Surrogate-model predictions for materials that may not exist (not simulated directly)

[ML-r2SCAN with HSE06 band edges] NbH2 on 6H-SiC(0001) (remark: this method failed a lab check): electron barrier = 0.39 eV
[ML-r2SCAN with HSE06 band edges] CaSi contact to α-Ga2O3(0001) (remark: this method failed a lab check): electron barrier = -0.08 eV
[ML-r2SCAN with HSE06 band edges] YRh2 on diamond(111) (remark: this method failed a lab check): electron barrier = 4.04 eV
[ML-r2SCAN with HSE06 band edges] GdSi2 on InP(110) (remark: this method failed a lab check; 4f levels left out): electron barrier = 0.27 eV
[ML-r2SCAN with HSE06 band edges] HfNi2Si2 contact to Si(110) (remark: this method failed a lab check): electron barrier = 0.51 eV
[ML-r2SCAN with HSE06 band edges] VNi2Ga on diamond(111) (remark: this method failed a lab check): electron barrier = 4.08 eV
[ML-r2SCAN with HSE06 band edges] Lu3Si5 contact to 6H-SiC(0001) (remark: this method failed a lab check): electron barrier = 0.98 eV
[ML-r2SCAN with HSE06 band edges] YAu contact to Ga2AsP(001) (remark: this method failed a lab check): electron barrier = 0.67 eV